Learned estimates of DFT results for possibly hypothetical materials:

When LaAl0.5Sc0.5O3/AgTa0.25Nb0.75O3 on SrTiO3(001) is calculated with an ML model of a dielectric-dependent hybrid + spin-orbit coupling (remark: this method failed a lab check), the barrier height for electrons going from LaAl0.5Sc0.5O3 to AgTa0.25Nb0.75O3 is -3.25 eV.
We ran ML-DFT (r2SCAN) on crystalline NbTaC2/a-HfO2, interfacial oxygen 2 nm⁻² (remark: a learned potential made the glass) and found that its unrelaxed W_sep is 3.49 J m⁻².
We ran ML-G0W0 with spin-orbit coupling on Lu6Bi2Se11S (space group Pc) and found that its predicted E_gap is 1.84 eV.
We ran ML-r2SCAN+rVV10 on B0.53Si0.47O0.886N0.566 glass (remark: a learned potential made the glass) and found that its density is 2.20 g/cc.
When a (100)-oriented surface of GaInMg (space group F-43m) is calculated with ML-DFT (r2SCAN), the surface energy per unit area is 0.77 J m⁻².
We ran an ML model of a dielectric-dependent hybrid + spin-orbit coupling on the BaZrxGe1−xO3 (x = 0.25)/K0.5Ag0.5Ta0.25Sb0.75O3 heterojunction grown on K0.5Na0.5Ta0.25Nb0.75O3(001) (remark: this method failed a lab check) and found that its barrier height for holes going from BaZr0.25Ge0.75O3 to K0.5Ag0.5Ta0.25Sb0.75O3 is -0.03 eV.
We ran ML-r2SCAN+rVV10 on (HfO2)0.684(ZrO2)0.246(Ta2O5)0.07 glass (remark: a learned potential made the glass) and found that its Young's modulus (Y) is 141 GPa.
We ran ML-DFT (PBEsol) on V3CoFe2C (space group Fd-3m) and found that its intrinsic resistivity at 300 K is 134 μΩ·cm.
We ran ML-DFT (r2SCAN) on a neutral Pt vacancy in Mg30Pt17Ge2 (space group P-4m2) (Pt-rich) and found that its energy of formation is 0.39 eV.
When Ba9Ga3HfN11Pb (space group P-1) is calculated with ML-HSE06 with spin-orbit coupling where it matters, averaged at 300 K, over all directions, the direction-averaged hole mass from HSE06 is 2.55 m_e.
When Ba6Ni2O9 (space group Pmmm) is calculated with ML-DFT (r2SCAN), the formation energy per atom is -2.33 eV per atom.
When KTa2Te4 (space group Pmmn) is calculated with ML-DFT (r2SCAN), the shear modulus is 17.1 GPa.